This document contains no calculations or measurements, only machine-learned estimates of what each named method would give. Some random noise has been added.

With the ML-predicted r2SCAN functional, the interface segregation energy (referenced to the dopant inside the semiconductor, negative if the best interface site attracts it) for a single Ti interstitial in the interfacial region of Zr3Si2 (U3Si2 type)/Ge(111) (remark: an idealized interface) works out to -2.7 eV.
ML-predicted r2SCAN predicts the interface segregation energy (lowest-energy interface site minus semiconductor bulk site) for ScSi on Ge(110) with Al substituting for Ge at the interface (remark: an idealized interface) to be -0.72 eV.
The short answer is that the ML-predicted r2SCAN dopant segregation energy (best interface site relative to the semiconductor interior, negative if the interface is preferred) for Ni at an interstitial site at the interface that Ge(001) forms with amorphous AlLaO3 (remark: an idealized interface; a learned potential made the glass) is about -1.1 eV.
The ML-predicted r2SCAN functional places the segregation energy (negative when the best interface site is more stable than a site inside the semiconductor) for Mg on the Si sublattice located at the SiGe(001)/amorphous Dy0.9Si0.1O1.55 boundary (remark: an idealized interface; a learned potential made the glass) at about -0.78 eV.
With the ML-predicted r2SCAN functional, the solute segregation energy (energy with the dopant at its preferred interface site less that with it in the semiconductor) for an interstitial Mo atom at the interface of Si(001) with an overlayer of Hf (hcp) (remark: an idealized interface) works out to about -1.9 eV.
System: the B_Si substitutional defect placed at the W (bcc)-on-SiGe(001) interface (remark: an idealized interface); functional: ML-predicted r2SCAN; interface segregation energy (referenced to the dopant inside the semiconductor, negative if the best interface site attracts it): -1.0 eV.
When an interstitial Co atom placed at the Al-on-SiGe(001) interface (remark: an idealized interface) is treated with ML-predicted r2SCAN, the interfacial segregation energy is -2.44 eV.
Within the ML-predicted r2SCAN approximation, the interface segregation energy for the Y2Au/Si(001) interface with N occupying one Si site (remark: an idealized interface) takes the value -3.23 eV.
Note that the ML-predicted r2SCAN bulk-to-interface transfer energy (dopant energy at the best interface site minus that in the semiconductor) for the H_i defect located at the Si(001)/amorphous Ta0.6Si0.4O2.3 boundary (remark: an idealized interface; a learned potential made the glass) is about 0.03 eV.
The ML-predicted r2SCAN number for the segregation energy (negative when the best interface site is more stable than a site inside the semiconductor) of the O interstitial at the boundary between Ge(001) and a film of Au2Ga (remark: an idealized interface) is -0.43 eV.
For the In_Si substitutional defect at the Si(110) face beneath a layer of ZrGa (relaxed from COD 1522708) (remark: an idealized interface), we find the ML-predicted r2SCAN dopant segregation energy to be -1.62 eV.
Within ML-predicted r2SCAN, the interface segregation energy (lowest-energy interface site minus semiconductor bulk site) for the Sc interstitial at the buried interface of ZrRh3-covered Si(001) (remark: an idealized interface) comes to -3.33 eV.
ML-predicted r2SCAN predicts the dopant segregation energy (best interface site relative to the semiconductor interior, negative if the interface is preferred) for the Se_Si substitutional defect located at the SiGe(110)/ZrGe2 (C49) boundary (remark: an idealized interface) to be -2.2 eV.
ML-predicted r2SCAN puts the interfacial dopant segregation energy for an interface between NiGe (MnP type) and SiGe(001) containing one As atom in place of a host Si atom (remark: an idealized interface) at -0.7 eV.
Here the best-site segregation energy (interface minus semiconductor interior) for an interstitial Cr atom at the buried interface of Er (hcp)-covered Si(110) (remark: an idealized interface) is given by ML-predicted r2SCAN as -2.4 eV.
